Machine-learning estimates, not calculations

ML-predicted HSE06 predicts that the H_i–Sn_B pair in c-BN (remark: shallow levels aren't counted) has a (0/2+) level's depth below the conduction band minimum of 3.04 eV.
ML-predicted HSE06 gives Mg on Si's site next to N on Si's site in diamond cubic Si [Fd-3m] (remark: shallow levels aren't counted) a (-/0) level's depth below the conduction band minimum of 0.83 eV.
ML-predicted HSE06 gives the Se_O–Ga_Si pair in sinoite (Si2N2O) (remark: shallow levels aren't counted) a (0/+) level's depth below the conduction band minimum of 5.24 eV.
estimated HSE06 predicts that the Ba_Ga–Ag_In pair in monoclinic ZnGaInO4 [No. 10] (an ordered alloy) (remark: shallow levels aren't counted) has a (0/+) level's depth below the conduction band minimum of 2.34 eV.
ML-estimated HSE06 predicts that the Cu_i–Cu_i pair in α-quartz SiO2 [No. 154] (remark: shallow levels aren't counted) has a (0/2+) level's depth below the conduction band minimum of 3.67 eV.
ML-predicted HSE06 gives the Zr_Mg–Hf_Mg pair in MgO (remark: shallow levels aren't counted) a (2+/3+) level's depth below the conduction band minimum of 2.17 eV.
surrogate HSE06 predicts that the Co_i–S_O pair in α-quartz GeO2 (remark: shallow levels aren't counted) has a (-/+) level's depth below the conduction band minimum of 0.55 eV.
ML-HSE06 predicts that a defect pair of substitutional B on the Cu site and substitutional C on the Cu site in cuprite (cuprous oxide) (remark: shallow levels aren't counted) has a (0/+) level's depth below the conduction band minimum of 0.53 eV.
ML-estimated HSE06 gives the Ni_i–Ga_In pair in bixbyite In2O3 (remark: shallow levels aren't counted) a (0/+) level's depth below the conduction band minimum of 0.14 eV.
estimated HSE06 predicts that the C_N–C_N pair in β-Si3N4 (remark: shallow levels aren't counted) has a (+/2+) level's depth below the conduction band minimum of 4.93 eV.
ML-predicted HSE06 predicts that the Cd_Hf–Be_Hf pair in monoclinic HfO2 [No. 14] (remark: shallow levels aren't counted) has a (-/0) level's depth below the conduction band minimum of 4.53 eV.
ML-predicted HSE06 predicts that C on N's site next to interstitial N in wurtzite AlN [P63mc] (remark: shallow levels aren't counted) has a (+/2+) level's depth below the conduction band minimum of 4.03 eV.